Learned estimates of DFT results for possibly hypothetical materials (not calculations).

ML-r2SCAN run on interface between ZnW and ZrO₂ (remark: a learned potential made the glass) finished: W_sep (unrelaxed) = 1.25 J/m2
ML-r2SCAN run on RuBe₄ (I4/m) finished: formation enthalpy = -0.27 eV per atom
ML-r2SCAN+rVV10 run on RbLiAl2Br8 (Pca21) finished: effective hole mass = 7.8 m_0
ML-r2SCAN run on Ca₅InAu₂ (I4/mcm) finished: predicted energy gap = 0.00 eV
ML-r2SCAN+rVV10 run on NaPu₃Cl₈ (R3̄m) finished: modulus of rigidity (G) = 11.3 GPa
ML-r2SCAN run on HfFeZn11 (P42/mnm) finished: ħω_p = 3.26 eV
ML-r2SCAN+rVV10 with HSE06 band edges run on Ir(111)/rutile-type MgF₂(101) stack finished: electron injection barrier = 4.03 eV
ML-r2SCAN+rVV10 run on Mg₃P₂ (P3̄m1), temperature: 300 finished: isotopically pure average lattice thermal conductivity at room temperature (r2SCAN, BTE) = 2.94 W/m·K
ML-r2SCAN+U run on SrFe₂(V₂O₇)₂ (C2/m), (112) surface finished: surface energy σ = 0.56 J/m2
ML-HSE06 run on Ca₂TaN₃ (C2/c), tantalum-site vacancy (VTa) (remark: further charges may be stable) finished: trap level E_t − E_v (0/1−) = 2.13 eV
ML-r2SCAN+rVV10 run on tetragonal WSi₂(001) deposited on trigonal SiO₂(101̄0) (remark: this method failed a lab check) finished: work of separation = 2.80 J/m2
ML-r2SCAN+U run on Na₂Mn₂GeO₅ (Cmc2₁) finished: bulk modulus = 74 GPa
ML-r2SCAN+rVV10 run on amorphous boron aluminum yttrium oxide (B₀.₅₁Al₀.₂₈Y₀.₂₁O₁.₅) (remark: a learned potential made the glass) finished: formation energy per atom (E_form) = -3.05 eV per atom
ML-r2SCAN+rVV10 run on C₇H₈ClNOZn (P2₁/c) finished: effective hole mass = 6.4 m_0
ML-r2SCAN run on HfGe₂Ru₃O₁₂ (P4₂/mnm), T = 300 K finished: lattice contribution to thermal conductivity in the isotopically pure limit = 17.7 W/m·K
ML-r2SCAN+rVV10 with HSE06 band edges run on tetragonal MnPd(001)/cubic BaSnO₃(100) (remark: this method failed a lab check) finished: electron injection barrier = -0.55 eV